Estimates, from a fitted model

compound | ML-estimated band-gap energy [eV]
Cd2GaAgTe4 | 1.17
CrKO6Te2 | 2.72
Ca0.9Ba0.1Mg2N2 | 3.10
Hf7Sr0.05Ca1.95O16 | 5.68
Cs5GeSb3 | 0.91
ZnW0.91Te0.09O4 | 3.59
Cs2Zr0.05Hf0.95I6 | 2.57
Al2BaSe4 | 4.19
F6Hg2Mg2S | 3.68
CdKTbTe3 | 1.76
Ge0.08Te0.2Pb0.92Se0.8 | 0.24
Mn0.06Cr0.94Si2 | 0.42
ordered K0.5Li0.5BiTe2 | 0.28
FeGa2.9Sn0.1 (P42/mnm) | 0.42
Bi9Mn4S9 | 0.45
Al2Li2S6Si | 4.43
Ru0.8Rh0.2Se1.92 | 0.61
Cu2GeTeS2 | 1.17
Ba2Ga2O5 | 4.46
BrNiOSr (P4/nmm) | 1.49
LaMgO6SrTa (Pc) | 4.65
Ga1.94Sn0.06O3 | 4.95
CaY1.4Sc0.6S4 | 2.57
Se0.67Te0.33 | 1.19